Estimates, from a fitted model

For each compound: ML-estimated forbidden gap [eV]; ML-estimated incompressibility [gigapascals]; ML-estimated static permittivity; ML-estimated formation enthalpy [eV/atom]
KLa2O5Sc: 5.13 100 22.4 -3.47
V7NaMo4O30: 2.06 66 19.3 -2.16
La2MgFeO6: 1.27 145 24.9 -3.06
YNaSe2: 3.23 40.9 12.3 -1.95
CuCS0.8O0.2NBr0.01: 3.71 31.7 5.1 0.08
Sr3ZnSnO6 (No. 15): 4.09 115 14.2 -2.64
Li2ReF9: 3.77 22.5 6.1 -2.52
MgIn3.8Al0.2As4Se: 0.90 56 13.2 -0.47